Approximate values: calculated results with some random noise added.

Approximate r2SCAN meta-GGA predicts the lowest energy found relative to the nearest pair (charge 0, 4.6 Å apart) for an As-on-Si substitution neighboring a B-on-Ge substitution (As_{Si}–B_{Ge}) in zinc-blende SiGe (modeled as an ordered alloy) to be about -0.12 eV.
The approximate HSE06 hybrid DFT number for the binding energy (positive if they attract) (F_O(+1) + W_Hf(+1) → F_O–W_Hf(+2)) of F on O's site next to W on Hf's site in HfZrO4 (Pc, an ordered alloy) is about -0.34 eV.
At the approximate HSE06 hybrid DFT level, the binding energy (positive if they attract) (between neutral defects) for Sc on Si's site next to a vacancy of C in 4H-SiC (P63mc) is 4.24 eV.
The hole barrier obtained with approximate r²SCAN with HSE06 band edges for crystalline Nb₃VC₄/HfO₂, with 2 O/nm² at the interface (remark: a learned potential made the glass; doubtful) is about 3.1 eV.
Next is a C-on-B substitution neighboring a N monovacancy (C_{B}–V_{N}) in cubic BN (remark: C_B–v_N can rearrange into a lower defect), where approximate PBE0 puts the transition level above valence band (+2/+1) at about 2.5 eV.
With exchange and correlation described by approximate r2SCAN meta-GGA, the vacancy formation energy for vanadium migration by the vacancy mechanism in Al (Fm-3m, fcc, on Al's site, paired with a vacancy of Al) is about 1.18 eV.
For In₀.₅Ga₀.₅As/GaAs₀.₇₅Sb₀.₂₅ on a (001) InP substrate, approximate HSE06 with spin–orbit coupling gives the hole barrier from the first layer into the second as -0.43 eV.
Going by approximate r2SCAN meta-GGA, the segregation energy (from the interior of Si0.25Ge0.75) for Al in place of Ge or Si at the interface of Ge on Si0.25Ge0.75(001) (1.59×10¹⁴ per cm²) (remark: the alloy is an ordered stand-in) should be -0.13 eV.
If approximate HSE06 hybrid DFT is used for an In-on-Hf substitution neighboring a La-on-Hf substitution (In_{Hf}–La_{Hf}) in monoclinic HfO₂ (remark: the host may rearrange around In_Hf–La_Hf(0)), the resulting metastable transition level above valence band (0/-1) is 1.07 eV.
When F-43m GaSb(110) on P42/mnm SnO2(110) is treated with approximate r²SCAN+rVV10 with HSE06 band edges, the conduction offset (film less substrate) is 1.25 eV.
Within the approximate HSE06 hybrid DFT approximation, the migration barrier (in all three dimensions) for P interstitial migration in ordered zinc-blende SiGe (-1 charge state) takes the value 0.81 eV.
Going by approximate r²SCAN+rVV10 with HSE06 band edges, the electron barrier from the lower sheet into the upper for the MoSTe/WSeTe vdW heterojunction should be about -0.17 eV.
Note that the approximate HSE06 hybrid DFT metastable transition level above valence band (-1/-2) for a Ge-on-Si substitution neighboring O in an interstitial position (Ge_{Si}–Oᵢ) in β-Si₃N₄ (P6₃/m, no. 176) (remark: the host may rearrange around Ge_Si–O_i(-2)) is about 2.7 eV.
When a C-on-Ga substitution neighboring a Fe-on-Ga substitution (C_{Ga}–Fe_{Ga}) in GaN is treated with approximate r2SCAN meta-GGA, the transition level above valence band (+1/0) is 1.8 eV.
Note that the approximate HSE06 hybrid DFT binding energy (positive if they attract) (between neutral defects) for a Si-on-Ga substitution neighboring a Ti-on-Ga substitution (Si_{Ga}–Ti_{Ga}) in monoclinic Ga₂O₃ is about 0.02 eV.
Property: upper bound on the migration barrier (in all three dimensions); system: Co interstitial migration in corundum Al₂O₃ (+3 charge state) (remark: At the highest saddle the closed shell isn't the lowest electronic state; If the spin changes on the way, to 4 unpaired electrons, the barrier in r2SCAN in the smaller cell could be as low as 4.15 eV; If the spin changes on the way, to 2 unpaired electrons, the barrier in r2SCAN could be as low as 3.87 eV; If the spin changes on the way, to 2 unpaired electrons, the barrier in HSE06 could be as low as 3.60 eV); approximate r2SCAN meta-GGA value: about 5.8 eV.
The approximate r2SCAN meta-GGA number for the segregation energy (from the interior of Si0.5Ge0.5) of interstitial Cl at the Si₀.₅Ge₀.₅/Si(110) interface (sheet concentration of 1.19×10¹⁴ atoms/cm²) (remark: the alloy is an ordered stand-in) is about -0.1 eV.
The approximate r2SCAN meta-GGA functional places the lowest energy found relative to the nearest pair (charge 0, 4.71 Å apart) for a Be-on-Al substitution neighboring a Te-on-As substitution (Be_{Al}–Te_{As}) in AlAs at 0.24 eV.
